Within ML-r2SCAN+rVV10, the interface between Os(0001) and AlPO4(10−12) (berlinite type) is found to have a separation between the metal and substrate slabs of 1.9 Å.

Ti2TeC3 (#194) was studied in ML-r²SCAN, where its inverse volume compressibility equals 91 GPa.